Estimates, from a fitted model

Columns: ML-estimated bulk modulus [GPa]; ML-estimated heat conductivity [W/(m K)]; ML-estimated formation enthalpy [eV/atom]; ML-estimated melting point [K]
Nb2FeSb: 172 13.6 -0.26 1800
K0.94Rb0.06F: 31.2 3.82 -2.94 1100
IrCuO3: 213 9.0 -0.81 1400
Nb0.8Ti0.2C0.91: 284 39.2 -0.80 3500
SmCu0.1Ni0.9Sn: 88 9.6 -0.67 1500
InZrPtC: 164 17.7 -0.69 1800
BDy3Fe: 71 1.72 -0.26 1200
CrSb3: 71 5.4 -0.06 1000
KMn7O12: 165 4.33 -2.04 1600
CuZnSi2O6 (C2/c, No. 15): 106 4.00 -2.42 1500
Zn0.2Fe2.8Te4: 40.1 2.11 -0.19 1100
GaI: 19.9 1.13 -0.43 590
Fe0.44Mn0.56: 121 13.0 -0.03 1500
Cr2F7K3N2O6 (C2/m, No. 12): 28.3 1.20 -1.92 710
Ga0.3Fe2.7O4: 188 6.6 -1.73 1700
Fm-3c YbF13: 11.2 1.70 -1.22 250
Zn0.81Ni0.19O: 165 7.4 -1.69 1900
P-6m2 Fe3O: 145 11.6 -0.54 1400
Pd4B: 185 51 -0.22 1400
Pt2In2O7: 235 12.4 -1.23 1700
V0.59W1.41Sr4: 19.9 1.44 0.19 1000
CaAs10: 39.4 1.99 -0.22 880
H2Ni: 144 40.3 0.01 900
C2/m BaCd7O12: 110 2.21 -1.18 1300
Mg3Sb0.4975Er0.4975Bi0.995Te0.01: 47.9 1.54 -0.45 1200
FeB4Se7: 40.0 4.27 -0.30 1000
Co2Si2O7: 117 7.4 -2.25 1500
Zn13Dy: 86 43.8 -0.21 1000
FeTlS3: 29.3 1.74 -0.42 890
Ga2Ba5Sb6: 33.7 0.91 -0.97 1300
Ni2Se2O7: 87 4.55 -1.02 1100
Ca0.97Ti0.52Si0.3Ge1.2O5: 116 1.88 -2.74 1500